These notes report only estimates from a machine-learned model of what the named methods would give, not calculations or measurements. Some random noise has been added.

As for the Cl_Se-Ta_i complex in ZnSe, the binding energy (positive if they attract) (between neutral defects) with surrogate HSE06 hybrid DFT comes out at about 0.43 eV.
Note that the surrogate HSE06 hybrid DFT binding energy of the complex (positive if bound) for neutral defects for Mn(i)–Sc(Si) in 3C-SiC is 2.2 eV.
Our surrogate HSE06 hybrid DFT estimate of the binding energy E_b (energy released on pairing) for neutral defects for the N–Sn complex (N_{O}–Sn_{Zr}) in zircon-type ZrSiO₄ is 0.4 eV.
Question: For P on W's site next to interstitial N in 2H-WS2 (P63/mmc), what is the pairing energy (energy released on pairing) for neutral pair from neutral constituents in surrogate HSE06 hybrid DFT? Answer: 1.1 eV.
What does surrogate HSE06 hybrid DFT give for the complex binding energy (neutral pair from neutral constituents, positive if bound) of Ba on Ga's site next to Sb on N's site in wurtzite GaN (P63mc)? about -0.1 eV.
The predicted binding energy (positive if they attract) (between neutral defects) for interstitial vanadium next to interstitial Zr in CuAu-I ordered InGaAs2 (P-4m2, an ordered alloy), using surrogate HSE06 hybrid DFT, is about 1.5 eV.
If surrogate HSE06 hybrid DFT is used for a complex of an interstitial carbon atom and a substitutional strontium impurity at the aluminum site in zinc-blende AlAs (No. 216), the resulting binding energy (positive if they attract) (between neutral defects) is 1.72 eV.
For v_Hf-Mo_Si in zircon-type hafnium silicate, the binding energy of the complex (energy cost of separating the pair) for neutral pair from neutral constituents at the surrogate HSE06 hybrid DFT level of theory is 4.6 eV.
In the case of substitutional niobium on the W site paired with the copper adatom at nearest-neighbour distance in 1L-WS2, the pair stabilization energy (energy saved by combining two neutral defects into a neutral complex) from surrogate HSE06 hybrid DFT is 2.2 eV.
The table lists the surrogate HSE06 hybrid DFT association energy (neutral pair from neutral constituents, isolated defects minus complex) for a pair made of Ag on the Hf site and an O vacancy in ordered Hf$_{0.5}$Zr$_{0.5}$O$_2$ (No. 7, ordered arrangement of the alloy atoms) as 6.13 eV.
Entry for a single niobium adatom and one zirconium atom in place of a host W atom side by side in 1L-WSe2: surrogate HSE06 hybrid DFT neutral-state binding energy = about 1.33 eV.
We consider Co on C's site next to interstitial Pd in C (Fd-3m), for which the surrogate HSE06 hybrid DFT binding energy of the complex (positive means attraction) for neutral defects is about 4.2 eV.
